ML-r2SCAN+D3 predicts that amorphous Sb24Ga7Se44S25 (remark: a learned potential made the glass) has a formation energy per atom of -0.18 eV per atom. ML-DFT (r2SCAN) predicts that amorphous Si75Al21La4 oxynitride with 36% N (remark: a learned potential made the glass) has a formation energy per atom of -2.24 eV per atom. ML-r2SCAN+D3 gives amorphous Ga41Ge18Se41 (remark: a learned potential made the glass) a formation energy per atom of -0.40 eV per atom. ML-DFT (r2SCAN) gives amorphous Sb67Sr33 oxynitride with 39% N (remark: a learned potential made the glass) a formation energy per atom of -1.51 eV per atom. ML-DFT (r2SCAN) gives amorphous Te0.43Al0.32La0.25O1.184N0.354 (remark: a learned potential made the glass) a formation energy per atom of -2.14 eV per atom. ML-DFT (r2SCAN) predicts that amorphous 57.1SiO2–24.3Al2O3–18.6Y2O3 (mol%) (remark: a learned potential made the glass) has a formation energy per atom of -3.23 eV per atom. ML-r2SCAN+D3 gives amorphous Si29Se71 (remark: a learned potential made the glass) a formation energy per atom of -0.35 eV per atom. ML-DFT (r2SCAN) predicts that amorphous Si81Ta14Al5 oxynitride with 34% N (remark: a learned potential made the glass) has a formation energy per atom of -2.18 eV per atom. ML-DFT (r2SCAN) gives amorphous Al0.68Si0.32O1.378N0.188 (remark: a learned potential made the glass) a formation energy per atom of -2.79 eV per atom. ML-DFT (r2SCAN) predicts that amorphous Si0.78Sr0.22O0.985N0.53 (remark: a learned potential made the glass) has a formation energy per atom of -2.30 eV per atom. ML-DFT (r2SCAN) gives amorphous Si0.47Sr0.28Y0.25O1.026N0.379 (remark: a learned potential made the glass) a formation energy per atom of -2.75 eV per atom. ML-r2SCAN+D3 gives amorphous Se27S73 (remark: a learned potential made the glass) a formation energy per atom of 0.04 eV per atom. ML-r2SCAN+D3 gives amorphous Sb24As5Se46Te25 (remark: a learned potential made the glass) a formation energy per atom of -0.05 eV per atom. ML-r2SCAN+D3 predicts that amorphous Ga28Ge11S61 (remark: a learned potential made the glass) has a formation energy per atom of -0.58 eV per atom. ML-r2SCAN+D3 gives amorphous S35Se65 (remark: a learned potential made the glass) a formation energy per atom of 0.07 eV per atom. ML-r2SCAN+D3 predicts that amorphous As14Se86 (remark: a learned potential made the glass) has a formation energy per atom of 0.06 eV per atom. ML-DFT (r2SCAN) predicts that amorphous 57.5Al2O3–25.2SiO2–17.3TiO2 (mol%) (remark: a learned potential made the glass) has a formation energy per atom of -3.09 eV per atom. ML-DFT (r2SCAN) predicts that amorphous 81.8TeO2–13.6Al2O3–4.5MgO (mol%) (remark: a learned potential made the glass) has a formation energy per atom of -1.85 eV per atom. ML-r2SCAN+D3 gives amorphous As17Sn20Sb12Te38Se13 (remark: a learned potential made the glass) a formation energy per atom of -0.07 eV per atom. ML-r2SCAN+D3 gives amorphous As26Ge23Se29Sb22 (remark: a learned potential made the glass) a formation energy per atom of -0.02 eV per atom. ML-r2SCAN+D3 gives amorphous Ge55As21Se24 (remark: a learned potential made the glass) a formation energy per atom of -0.02 eV per atom. ML-DFT (r2SCAN) predicts that amorphous Ge0.58Mg0.23Ti0.19O1.287N0.322 (remark: a learned potential made the glass) has a formation energy per atom of -2.11 eV per atom. ML-DFT (r2SCAN) predicts that amorphous 45.3Al2O3–25.6Y2O3–29.1SiO2 (mol%) (remark: a learned potential made the glass) has a formation energy per atom of -3.31 eV per atom. ML-r2SCAN+D3 predicts that amorphous S24As13Se63 (remark: a learned potential made the glass) has a formation energy per atom of 0.05 eV per atom.